Surrogate-model predictions

Task: estimate the ML-HSE06 result for In on Ga's site next to interstitial Ni in beta-Ga2O3 (C2/m).
Answer: equilibrium binding energy at the conduction band's bottom 0.13 eV

Q: What does estimated HSE06 give for Sn at a site normally held by C and one Sc atom in place of a host Si atom on neighbouring sites in 4H-SiC (remark: shallow levels aren't counted)?
A: The location of ε(+3/+2) above the valence band edge is 0.11 eV.

Task: estimate the estimated r2SCAN result for Bi on interstitial sites, q = +1 in ZrSiO4 (I41/amd) (zircon-type).
Answer: migration barrier 0.3 eV

Q: What does ML-estimated HSE06 give for a nearest-neighbor pair of a selenium atom occupying an oxygen site and arsenic in place of one hafnium atom in monoclinic HfO2?
A: The reaction energy gain for As_Hf(+1) + Se_O(+4) → As_Hf–Se_O(+5) is 0.45 eV.

Task: estimate the ML-estimated r2SCAN result for migration of interstitial arsenic in LiTaO3 (R3c) (rhombohedral, charge -1).
Answer: long-range migration barrier 0.7 eV

Q: What does estimated r2SCAN give for Pt_int in charge state +4 in In2O3 (bixbyite)?
A: The kinetic barrier to long-range diffusion is 1.84 eV.

Q: What does ML-estimated HSE06 give for a N interstitial beside a H atom at an interstitial site in rutile TiO2 (remark: shallow levels aren't counted)?
A: The transition level below conduction band (+4/+3) is 2.58 eV.

Q: What does ML-estimated HSE06 give for a K interstitial beside a Ca_Si substitution in SiGe, ordered as zinc blende (the real alloy is random) (remark: shallow levels aren't counted)?
A: The 0/-1 ionization level above the VBM is 0.27 eV.

Task: estimate the ML-estimated HSE06 result for a Co interstitial beside Ge substituting for Al in theta-Al2O3 (C2/m) (remark: shallow levels aren't counted).
Answer: E(0/-1) − E_VBM 5.97 eV

Q: What does surrogate HSE06 give for titanium at a silicon site paired with a C_i interstitial in β-Si3N4?
A: The binding energy of the -3 complex is -0.19 eV.

Task: estimate the ML-predicted HSE06 result for substitutional Ca on the W site with the K interstitial as its nearest neighbour in 2H-WS2 (P63/mmc).
Answer: defect-pair binding energy for Ca_W(-1) + K_i(+1) → Ca_W–K_i(0) 0.75 eV

Task: estimate the estimated r2SCAN result for Ag on the C site paired with a C vacancy in TaC (Fm-3m) (rock-salt).
Answer: rate-limiting migration barrier 4.49 eV

Task: estimate the ML-predicted r2SCAN result for diffusing C interstitials [0] in zinc-blende CdTe.
Answer: activation energy for migration 0.67 eV

Task: estimate the ML-predicted r2SCAN result for Zr(i) [+2] in zinc-blende BAs.
Answer: migration barrier 2.65 eV

Q: What does ML-estimated r2SCAN give for diffusing He interstitials carrying total charge 0 in ZnTe (F-43m) (zinc-blende)?
A: The diffusion barrier is 0.59 eV.

Task: estimate the ML-estimated r2SCAN result for Mg_Ti–V_Ti pair in rock-salt TiC.
Answer: migration barrier 4.9 eV

Task: estimate the surrogate r2SCAN result for Ni_Co with a neighbouring V_Co in Co (P63/mmc) (hcp).
Answer: long-range migration barrier 0.82 eV

Task: estimate the surrogate r2SCAN result for Ni hopping via vacancies in TaN (P-6m2) (WC-type, on N's site, paired with a vacancy of N).
Answer: kinetic barrier to long-range diffusion 4.8 eV

Task: estimate the ML-HSE06 result for the C_i-Mn_i pair in silicon (remark: shallow levels aren't counted).
Answer: transition level above valence band (0/-1) 1.04 eV

Q: What does estimated HSE06 give for a B atom occupying a Zn site next to interstitial Na in wurtzite ZnO (P63mc)?
A: The binding energy in the neutral charge state is -0.24 eV.

Q: What does estimated HSE06 give for an interstitial Cu atom with the N interstitial as its nearest neighbour in α-quartz SiO2 (P3221)?
A: The E_B (neutral) is 4.63 eV.

Q: What does estimated HSE06 give for the Zn-on-Zr substitution with a single N atom replacing O as its nearest neighbour in m-ZrO2 (remark: shallow levels aren't counted)?
A: The ε(+6/+5) − E_V is 0.1 eV.

Q: What does estimated r2SCAN give for interstitial Ga atoms in charge state +3 in rhombohedral LaAlO3?
A: The diffusion barrier is 0.89 eV.

Task: estimate the estimated HSE06 result for a complex of Ba substituting for Ce and a V_Ce vacancy in ceria (CeO2) (remark: shallow levels aren't counted).
Answer: location of ε(-4/-6) above the valence band edge 2.09 eV